ML estimates for materials that may not exist.

Calculations on Er2Sn2O7 (space group Pnma) with ML-DFT-HSE06 yield a refractive index anisotropy (Δn) of 0.013.
Calculations on Ca3Ta2O8 (space group Cm) with ML-r2SCANh, of the electrons alone, at long wavelengths yield a refractive index anisotropy (Δn) of 0.047.
Calculations on pyrochlore Dy2Tc2O7 with ML-r2SCAN and HSE06 yield a refractive index anisotropy (Δn) of 0.003.
Calculations on Cs3HI2 (space group Amm2) with ML-r2SCAN and r2SCAN+rVV10 yield a refractive index anisotropy (Δn) of 0.007.